Estimates, from a fitted model

# ML-estimated band gap [electronvolts]; ML-estimated melting point T_m [K]
SrTe3Bi, 0.32 1103
GePbSe2, 0.79 918
CsLu0.3B0.7S2, 3.3 1140
Sn0.91In0.09O2, 3.9 1988
Nd2Ir0.8Ru1.2O7, 0.32 1875
Ce5As2S9Cl3, 2.3 1422
Ce4Zr2S3O7 [I41/amd, tetragonal], 2.2 2408
NaSmSO [P4/nmm, tetragonal], 4.0 1769
Ge2K6Se7, 2.4 967
LaGaSe3, 1.7 1362
In0.9Ga0.1Sb0.92P0.08, 0.28 811
BaSmAgS3, 2.5 1550
Ca2MgMoO6, 2.7 2109
Zn0.82Cd0.18Te, 2.1 1387
Lu0.73Yb0.27VO4, 3.6 2056
CaGeN2 [Cmce, orthorhombic], 3.7 1773
La3SmTe6, 0.63 1750
Cs2YAgBr6, 4.3 970
KNb3W2O12, 1.9 1721
Gd0.48Tb1.52O3, 4.8 2518
Mo0.3Si0.7F2, 3.4 604
RbSb5S8, 1.7 820
Rb2Ba3Te3Mo3O19, 3.6 1171
Li3Ho0.95Y0.05Sb2, 0.53 1437